Estimated by a model fitted to DFT

- MgO (Fm-3m), Se at an O site beside a Fe_Mg substitution: ML-predicted HSE06 (remark: shallow levels aren't counted) transition level above valence band (+3/+2) 0.07 eV